Rough figures, taken from calculations and perturbed at random

## w-AlN, B on Al's site next to Sc on Al's site
approximate HSE06 results
charge-neutral pair binding energy: 0.17 eV

## α-Al2O3, C on Al's site next to interstitial O
approximate HSE06 results
charge-neutral pair binding energy: 3.05 eV

## zinc-blende GaP (space group F-43m), Mg on Ga's site next to N on P's site
approximate HSE06 results
binding energy (Fermi level at the valence band's top): 0.66 eV

## monoclinic HfO2, first-neighbour pair formed by one Lu atom in place of a host Hf atom and the Ba-on-Hf substitution
approximate HSE06 results
equilibrium binding energy at the conduction band's bottom: -0.28 eV

## crystalline InGaZnO4, with Ga and Zn ordered in rows, complex of a Ga atom occupying a Zn site and substitutional W on the In sublattice
approximate HSE06 results
energy gain upon Ga_Zn(+1) + W_In(+2) → Ga_Zn–W_In(+3): -1.15 eV

## zinc-blende SiGe, substitutional B on the Si sublattice next to a F_i interstitial, an ordered alloy
approximate HSE06 results
remark: B_Si–F_i can rearrange into a lower defect; B_Si(-1) can rearrange into a lower defect; F_i can rearrange into a lower defect
pair binding energy at total charge -2: -0.64 eV

## wurtzite GaN, nearest-neighbor pair of a P atom occupying a N site and Cd substituting for Ga
approximate HSE06 results
remark: Cd_Ga–P_N can rearrange into a lower defect
energy released by the reaction Cd_Ga(-1) + P_N(0) → Cd_Ga–P_N(-1): -0.29 eV

## zinc-blende GaAs (space group F-43m), nearest-neighbour pair of a single Be atom replacing Ga and substitutional B on the Ga site
approximate HSE06 results
Fermi-level-dependent binding energy at the conduction band's bottom: 0.14 eV

## zinc-blende InP, Cd at a site normally held by In and a single Cd atom replacing In on neighbouring sites
approximate HSE06 results
binding energy (positive if they attract) (Cd_In(-1) + Cd_In(-1) → Cd_In–Cd_In(-2)): -0.59 eV

## α-quartz SiO2, As on Si's site next to Ga on Si's site
approximate HSE06 results
reaction energy gain for As_Si(+1) + Ga_Si(-1) → As_Si–Ga_Si(0): 1.63 eV

## cubic Y2O3 (space group Ia-3), nearest-neighbor pair of a vacant O site and F at an O site
approximate HSE06 results
remark: F_O–v_O(-1) has rearranged away from the named sites
binding energy (positive if they attract) (F_O(-1) + v_O(0) → F_O–v_O(-1)): -0.04 eV

## bulk 2H-MoS2, O_S-Re_Mo complex
approximate HSE06 results
remark: the donor level of Re_Mo is probably too deep
binding energy (positive if they attract) (Fermi level at the conduction band's bottom): -0.07 eV

## HfZrO4 (space group Pc), Al on Zr's site next to C on O's site, an ordered alloy
approximate HSE06 results
fixed-charge binding energy for Al_Zr(-1) + C_O(-2) → Al_Zr–C_O(-3): 0.06 eV

## zinc-blende CdTe (space group F-43m), interstitial H atom next to the H_i defect
approximate HSE06 results
binding energy, neutral complex from neutral partners: 2.94 eV

## diamond cubic Si (space group Fd-3m), Zn atom occupying a Si site next to interstitial C
approximate HSE06 results
remark: Zn_Si–C_i can rearrange into a lower defect
binding energy (attraction positive) for Zn_Si(-2) + C_i(0) → Zn_Si–C_i(-2): 0.81 eV

## β-Ga2O3, Zn on Ga's site next to Zn on Ga's site
approximate HSE06 results
energy gain upon Zn_Ga(0) + Zn_Ga(0) → Zn_Ga–Zn_Ga(0): 0.88 eV

## 4H-SiC (space group P63mc), C_Si-F_C pair
approximate HSE06 results
stabilization energy of the pair in C_Si(0) + F_C(0) → C_Si–F_C(0): 2.3 eV

## quartz-type GeO2, Si on Ge's site next to Si on Ge's site
approximate HSE06 results
equilibrium binding energy at the host's own trapped hole's level: -0.06 eV

## β-Si3N4, Si_N substitution next to titanium replacing a silicon atom
approximate HSE06 results
pair binding energy at total charge -2: 0.02 eV

## wurtzite ZnO (space group P63mc), Na on Zn's site next to interstitial Zn
approximate HSE06 results
remark: Na_Zn–Zn_i(+1) has rearranged away from the named sites; a level of Na_Zn may be missing
binding energy for all-neutral constituents: 5.12 eV

## monoclinic ZrO2, La_Zr-F_i complex
approximate HSE06 results
remark: F_i can rearrange into a lower defect
Fermi-level-dependent binding energy at the conduction band's bottom: 0.57 eV

## tetragonal SrTiO3 (space group I4/mcm), complex of a vacancy on the O sublattice and the Al_Ti substitutional defect at nearest-neighbour separation
approximate HSE06 results
remark: sensitive to the host's soft mode; the perfect host can distort, which the reference lacks
binding energy of the neutral pair: 3.26 eV

## hexagonal La2O3, vacancy left by a missing La atom adjacent to F on the O sublattice
approximate HSE06 results
remark: the host may rearrange around F_O–v_La(0); F_O–v_La can rearrange into a lower defect; a level of F_O(0) may be missing; the host may rearrange around v_La(0)
binding energy of the neutral pair: 4.2 eV

## diamond-cubic Ge (space group Fd-3m), In on Ge's site next to Sn on Ge's site
approximate HSE06 results
energy released by the reaction In_Ge(-1) + Sn_Ge(0) → In_Ge–Sn_Ge(-1): 0.36 eV